Output of a DFT surrogate for materials that may not exist (not simulated directly)

Crystal  Space group  System  Method  Ionization potential (IP) [eV]
Sr$_5$MgV$_2$O$_{10}$(0 1 0) slab  Cc  from the bulk band edges  ML-r2SCAN  2.21